Estimates for ideal, clean interfaces

formula  theory  remark  result
Bi₂S₃ (100)/cubic ZnS (100) interface  ML-r2SCAN+rVV10  -  ideal work of separation (W_sep) 0.4 J/m^2
P6222 TaGe2(10-11) on P63/mmc Ru(0001)  ML-r2SCAN+rVV10  -  ideal work of separation (W_sep) 3.8 J/m^2
Cmcm CaAg(001) on Pm-3m PrB6(111)  ML-r2SCAN+rVV10  -  ideal work of separation (W_sep) 1.4 J/m^2
Ta₄AlC₃ (0001)/Zr₅Si₃ (10-10) interface  ML-r2SCAN+rVV10  -  ideal work of separation (W_sep) 4.4 J/m^2
Sr(111) on ReB2(10−10) (rhenium diboride structure)  ML-r2SCAN+rVV10  this method has passed no lab check, and failed one on pairs that react  separation work 2.5 J/m^2
NbP (103)/YH₂ (111) interface  ML-r2SCAN+rVV10  -  ideal work of separation (W_sep) 2 J/m^2
Ga (100)/NbB₂ (10-11) interface  ML-r2SCAN+rVV10  -  ideal work of separation (W_sep) 1.9 J/m^2
Im-3m Fe(100) on Pnma SnS(100)  ML-r2SCAN+rVV10  this method failed a lab check: work of separation  ideal work of separation (W_sep) 1.7 J/m^2
LaCu₂ (10-11)/LaSe (100) interface  ML-r2SCAN+rVV10  -  ideal work of separation (W_sep) 1.2 J/m^2
Mo₅Si₃ (110)/CdO (100) interface  ML-r2SCAN+rVV10  this method failed a lab check: work of separation  ideal work of separation (W_sep) 2.4 J/m^2
Zr₅Al₃C (10-10)/InGaP₂ (112) [zincblende (110)] interface  ML-r2SCAN+rVV10  this method failed a lab check: work of separation  ideal work of separation (W_sep) 2.3 J/m^2
Hf₃AlN (001)/PtO₂ (010) interface  ML-r2SCAN+rVV10  this method failed a lab check: work of separation  ideal work of separation (W_sep) 6.6 J/m^2